Q: What does ML-DFT (r2SCAN) give for paired La-on-Al and Al-on-La antisites in cubic La<sub>6</sub>Al<sub>5</sub>B<sub>5</sub>S<sub>24</sub> (space group Ia-3d) (charge: 0)?
A: The energy to exchange two nearby atoms is 2.82 eV.

Task: estimate the ML-DFT (r2SCAN) result for the (01-15) surface of rhombohedral Sn<sub>2</sub>Se<sub>3</sub> (tin sesquiselenide) (space group R-3).
Answer: surface energy 0.15 J/m2